Estimates, from a fitted model

Columns: ML-estimated fundamental band gap [eV]; ML-estimated enthalpy of formation [eV/at.]; ML-estimated volume modulus [gigapascals]; ML-estimated melting point [K]; ML-estimated optical dielectric constant
BaZnO3: 3.4 -1.93 97 1400 3.80
Ag0.9Li0.1Mg2InTe4 (I-42m): 1.7 -0.66 36.2 1100 6.3
Si0.34Ge0.66Ru: 0.22 -0.46 189 1800 28.1
As2O2Se0.75S0.25: 2.6 -0.90 20.8 620 5.4
LiBiI4O12: 3.6 -0.65 37.5 790 4.44
La0.04Ce0.96Zn3P3: 0.41 -0.75 74 1500 13.3
ScAgSe2: 1.3 -1.24 61 1400 8.9
Ba2Na2In4O9: 3.1 -2.15 100 1700 3.88
MnNiSeO: 1.3 -1.02 75 1400 8.6
As2WSe7: 1.2 -0.19 19.4 720 9.7
cubic Mg(ScTe2)2 (Fd-3m): 1.4 -1.31 47.4 1500 7.8
K0.2Na2.8GaP2: 1.7 -0.56 31.7 1000 6.3
La10Se19: 1.0 -1.98 70 1900 11.3
NiSnO3: 2.8 -1.67 185 2100 4.11
CaCl0.2F0.8I: 6.0 -2.87 23.5 1100 3.37
orthorhombic SbAuSe2O7 (Cmcm): 2.9 -0.93 41.0 880 4.35
BaV2.88Mo0.12O8: 1.7 -2.63 65 1400 4.47
Ge0.52Sn0.48Sb2Te4: 0.38 -0.19 34.2 800 45.9
NaB3P2Se10: 2.5 -0.32 20.0 740 5.6
Cu6BaWS8: 1.8 -0.70 52 1300 6.1
Zn0.37Mn0.63Ga2Se4: 2.5 -0.80 46.2 1300 6.5
CsGeCl2.1Br0.9: 3.0 -1.45 12.5 580 3.75
Ba3Dy2As4S16 (Pbcn): 2.4 -1.16 31.8 1100 5.3
Rb4Mn6Ge3O17: 2.0 -2.07 77 1500 3.60